Estimates for ideal, clean interfaces

Task: estimate the ML-predicted r2SCAN+rVV10 result for P21/m Ir4Si5(10-1) on P63/mmc C(0001).
Answer: ideal work of separation 0.39 J/m²

Q: What does ML-predicted r2SCAN+rVV10 give for BiGaO3(001) covered by LiCl(100)?
A: The ideal work of separation is 0.47 J/m².

Q: What does ML-predicted r2SCAN+rVV10 give for BeTe(100) covered by Cu2ZnGeSe4(001)?
A: The ideal work of separation is 0.97 J/m².

Q: What does ML-predicted r2SCAN+rVV10 give for MnPd(001) covered by Ti2AlC(0001)?
A: The ideal work of separation is 3.85 J/m².

Q: What does ML-predicted r2SCAN+rVV10 give for BaSnO3(100) covered by ScPd3(100) (remark: this method failed a lab check: work of separation)?
A: The ideal work of separation is 2.76 J/m².

Q: What does ML-predicted r2SCAN+rVV10 give for ZrW2(110) covered by Hf5Ge3(10-10)?
A: The ideal work of separation is 6.15 J/m².

Q: What does ML-predicted r2SCAN+rVV10 give for Bi2Ti4O11(201) covered by CoAl(111) (remark: this method failed a lab check: work of separation)?
A: The ideal work of separation is 1.91 J/m².

Task: estimate the ML-predicted r2SCAN+rVV10 result for Sb2Te(0001) covered by YNi2(111).
Answer: ideal work of separation 1.97 J/m²

Q: What does ML-predicted r2SCAN+rVV10 give for RbYS2(10-14) covered by Sr(10-11) (remark: this method failed a lab check: work of separation)?
A: The ideal work of separation is 0.56 J/m².

Q: What does ML-predicted r2SCAN+rVV10 give for a Ga(010) coating on YF3(010) (β-YF3 structure) (remark: this method failed a lab check: a work of adhesion's change between two substrates)?
A: The ideal work of separation is 0.25 J/m².

Task: estimate the ML-predicted r2SCAN+rVV10 result for P63/mcm Nb5N6(0001) on R-3m HgIn(11-20).
Answer: ideal work of separation 1.88 J/m²

Q: What does ML-predicted r2SCAN+rVV10 give for Cu(110) covered by Mo2GaC(10-10)?
A: The ideal work of separation is 2.19 J/m².